Machine-learning estimates, not calculations

| compound | space group | system | method | result |
|---|---|---|---|---|
| beta-Si3N4 | P63/m | La on Si's site next to a vacancy of N | ML-HSE06 | stabilization energy of the pair in La_Si(+1) + v_N(+1) → La_Si–v_N(+2) 4.32 eV |
| 4H-SiC | - | aluminum in place of one silicon atom beside substitutional aluminum on the carbon sublattice | surrogate HSE06 | energy gain upon Al_C(+2) + Al_Si(-1) → Al_C–Al_Si(+1) 1.54 eV |